Surrogate-model predictions

1. PtTe₂(0001) covered by Co₂B(101): ML-estimated r²SCAN+rVV10 work of separation 1.71 J/m²
2. AgScSe₂(0001) covered by bcc W(111): ML-estimated r²SCAN+rVV10 (remark: this method failed a lab check: work of separation) work of separation 2.14 J/m²
3. BaS₃(101) covered by GaGeTe(0001): ML-estimated r²SCAN+rVV10 work of separation 0.28 J/m²
4. MgCN₂(112̄0) covered by HoHg(100): ML-estimated r²SCAN+rVV10 (remark: this method failed a lab check: work of separation) work of separation 1.37 J/m²
5. Nb₃Si₂(110) covered by NiSi(001): ML-estimated r²SCAN+rVV10 work of separation 4.2 J/m²
6. P-3m1 AgScSe2(10-10) on Pnma Ca3AsN(100): ML-estimated r²SCAN+rVV10 work of separation 0.78 J/m²
7. InTe(100) covered by W₅Si₃(100): ML-estimated r²SCAN+rVV10 work of separation 1.72 J/m²
8. Cr₃C₂(001) covered by PdGe(101): ML-estimated r²SCAN+rVV10 work of separation 3.25 J/m²
9. NbB(010) covered by Mo(100): ML-estimated r²SCAN+rVV10 work of separation 7.42 J/m²
10. CsS(011) covered by KCl(100): ML-estimated r²SCAN+rVV10 work of separation 0.18 J/m²
11. P63/mmc Be(0001) on Pnma PtGe(001): ML-estimated r²SCAN+rVV10 work of separation 2.17 J/m²
12. CaCd₂Sb₂(101̄1) covered by Zn(0001): ML-estimated r²SCAN+rVV10 (remark: this method failed a lab check: work of separation) work of separation 0.82 J/m²
13. CoSn₂(100) covered by PtSe₂(0001): ML-estimated r²SCAN+rVV10 work of separation 0.62 J/m²
14. CuInS₂(110) covered by SrTl(110): ML-estimated r²SCAN+rVV10 (remark: this method failed a lab check: work of separation) work of separation 1.58 J/m²
15. P21/m Nb2Se3(10-1) on I41md NbAs(101): ML-estimated r²SCAN+rVV10 work of separation 0.77 J/m²
16. TaSi₂(101̄0) covered by WSi₂(101): ML-estimated r²SCAN+rVV10 work of separation 3.45 J/m²
17. SrCO₃(001) covered by Nb₂C(100): ML-estimated r²SCAN+rVV10 (remark: this method failed a lab check: work of separation) work of separation 1.92 J/m²
18. Ba₃P₁₄(010) covered by Sn(110): ML-estimated r²SCAN+rVV10 (remark: this method failed a lab check: work of separation) work of separation 0.58 J/m²
19. B-terminated TiB₂(0001) covered by Ni(111): ML-estimated r²SCAN+rVV10 (remark: this method has passed no lab check, and failed one on pairs that react) work of separation 5.3 J/m²
20. Pnma HfSi(210) on P63/mmc AlTi4N3(0001): ML-estimated r²SCAN+rVV10 work of separation 3.93 J/m²
21. Pm-3m TiIr3(111) on P63/mmc Dy(10-10): ML-estimated r²SCAN+rVV10 work of separation 3.95 J/m²
22. TaBO₄(110) covered by TmMg(100): ML-estimated r²SCAN+rVV10 (remark: this method failed a lab check: work of separation) work of separation 2.37 J/m²
23. BaGeF₆(101̄0) covered by Nb(100): ML-estimated r²SCAN+rVV10 (remark: this method failed a lab check: work of separation) work of separation 1.08 J/m²
24. P63/mmc TiSe(10-10) on P2/c LuTaO4(11-1): ML-estimated r²SCAN+rVV10 (remark: this method failed a lab check: work of separation) work of separation 1.03 J/m²